Estimated by a model fitted to DFT

compound, functional, remark, ideal work of separation (W_sep) [J/m2]
P21/m ZrTe3(001) on R-3m LiCoO2(10-14), surrogate r2SCAN+rVV10, this method failed a lab check: work of separation, 0.45
R-3c LaAlO3(11-20) on Pm-3m SrTiO3(110), surrogate r2SCAN+rVV10, -, 3.68